Surrogate-model predictions

ML-predicted HSE06 predicts that a chlorine–vacancy defect pair (Cl(As)–V(Ga)) in gallium arsenide GaAs has a binding energy (positive if they attract) (Cl_As(+2) + v_Ga(-1) → Cl_As–v_Ga(+1)) of 1.9 eV.
surrogate HSE06 gives a germanium–beryllium defect pair (Ge(Si)–Be(i)) in low quartz (SiO2) (remark: shallow levels aren't counted) a transition level above valence band (+1/0) of 4.68 eV.
ML-predicted HSE06 gives a lithium–beryllium defect pair (Li(Zn)–Be(i)) in zinc telluride ZnTe (remark: shallow levels aren't counted) a transition level above valence band (+1/-1) of 1.81 eV.
ML-HSE06 gives an iodine–niobium defect pair (I(Sb)–Nb(Ga)) in gallium antimonide GaSb (remark: shallow levels aren't counted) a transition level below conduction band (+2/0) of 0.2 eV.
estimated HSE06 gives O migration by the interstitial mechanism in C (Fd-3m) (diamond-cubic, charge +2) a migration barrier of 4.27 eV.
ML-HSE06 gives an antimony–chromium defect pair (Sb(Si)–Cr(i)) in zinc-blende SiGe (F-43m, cubic) (an ordered alloy) a binding energy (positive if they attract) (between neutral defects) of 0.22 eV.
ML-HSE06 predicts that a calcium–magnesium defect pair (Ca(Sn)–Mg(Sn)) in cassiterite (SnO2) (remark: shallow levels aren't counted) has a transition level above valence band (0/-1) of 1.15 eV.
ML-predicted HSE06 gives a germanium–selenium defect pair (Ge(Zr)–Se(O)) in m-ZrO2 a binding energy (positive if they attract) (between neutral defects) of 1.26 eV.
ML-estimated r2SCAN gives diffusion of interstitial ruthenium in orthorhombic Si2N2O (q = +2) a migration barrier of 0.81 eV.
ML-predicted HSE06 gives a magnesium–manganese defect pair (Mg(Si)–Mn(Si)) in β-Si3N4 (P63/m, hexagonal) (remark: shallow levels aren't counted) a transition level above valence band (-1/-2) of 2.44 eV.
ML-estimated HSE06 predicts that a defect pair of a Ga dopant on a B site and a Zn dopant on a B site in hexagonal boron nitride has a binding energy (positive if they attract) (Ga_B(0) + Zn_B(0) → Ga_B–Zn_B(0)) of 0.26 eV.
surrogate HSE06 gives Ag on Ga's site next to Mg on Ga's site in beta-Ga2O3 (C2/m) (remark: shallow levels aren't counted) a transition level above valence band (-2/-3) of 2.48 eV.
surrogate r2SCAN predicts that diffusion of interstitial helium in cadmium telluride CdTe (q = 0) has a migration barrier of 0.56 eV.
ML-predicted HSE06 predicts that Pd on C's site next to a vacancy of C in 4H-SiC (P63mc) (remark: shallow levels aren't counted) has a transition level above valence band (+2/+1) of 0.97 eV.
ML-HSE06 predicts that a sulfur–zinc defect pair (S(O)–Zn(Al)) in alpha-Al2O3 (remark: shallow levels aren't counted) has a transition level below conduction band (+1/0) of 6.04 eV.
ML-estimated HSE06 gives diffusion of the As(Ga)-V(Ga) complex in gallium nitride GaN (q = -3) a migration barrier of 2.59 eV.
surrogate HSE06 gives a phosphorus–vacancy defect pair (P(Al)–V(N)) in aluminum nitride AlN a binding energy (positive if they attract) (between neutral defects) of 2.38 eV.
ML-HSE06 gives a nitrogen–beryllium defect pair (N(O)–Be(i)) in c-In2O3 (remark: shallow levels aren't counted) a transition level above valence band (+6/+5) of 0.4 eV.
ML-HSE06 predicts that Na on Hf's site next to Si on Hf's site in monoclinic HfO2 (P21/c) has a binding energy (positive if they attract) (Na_Hf(-3) + Si_Hf(-1) → Na_Hf–Si_Hf(-4)) of 0.22 eV.
ML-estimated HSE06 predicts that diffusion of interstitial argon in ordered ferroelectric ZrHfO4 (q = 0) has a migration barrier of 1.51 eV.
ML-HSE06 gives diffusion of interstitial palladium in indium phosphide InP (q = +2) a migration barrier of 0.94 eV.
ML-predicted HSE06 gives a carbon–selenium defect pair (C(Ga)–Se(P)) in gallium phosphide GaP a binding energy (positive if they attract) (C_Ga(+1) + Se_P(+1) → C_Ga–Se_P(+2)) of -0.31 eV.
ML-predicted HSE06 predicts that La on Sc's site next to Zr on Sc's site in cubic Sc2O3 (Ia-3) (remark: shallow levels aren't counted) has a transition level above valence band (+2/+1) of 0.23 eV.
estimated HSE06 gives Ca on Zn's site next to a vacancy of O in wurtzite ZnO (P63mc) a binding energy (positive if they attract) (Fermi level at the conduction band's bottom) of -0.1 eV.